Surrogate-model predictions

- monoclinic HfO2, I_O substitution paired with iodine substituting for oxygen: ML-HSE06 (remark: shallow levels aren't counted) (+6/+4) level measured from the valence band maximum 0.58 eV